Surrogate-model predictions

Compound; Space group; Case; Functional; Remark; Result
cubic Y₂O₃; Ia-3; W substituting for Y complexed with P substituting for O; ML-hybrid DFT (HSE06); -; binding energy Eb (energy cost of separating the pair) for P_{O}••• + W_{Y}••• -> (P_{O}–W_{Y})•••••• -0.89 eV
theta-Al₂O₃; -; S substituting for O complexed with Cu substituting for Al; ML-hybrid DFT (HSE06); shallow levels aren't counted; (2-/-) CTL above the VBM 4.02 eV